Ag2CuReO4Te (#9) / ML-r2SCAN / hole mass 1.71 m_e
Cu3GaAl2Se6 (#5) / ML-r2SCAN / predicted band gap 1.11 eV